Learned estimates of DFT results (not calculations)

C₆CaCo₆Y₅ (P4̄m2), (112) surface plane / ML-DFT (r2SCAN) / surface energy: 1.64 J/m2
CsKAgPO4 (Pnma), (101) surface / ML-DFT (r2SCAN) / surface energy: 0.30 J/m2
Au₈GaSb₂ (C2/m), (510) surface plane / ML-DFT (r2SCAN) / surface energy: 0.55 J/m2
In₅Ti (P4/nmm), (001) surface plane / ML-r²SCAN+rVV10 / surface energy: 0.70 J/m2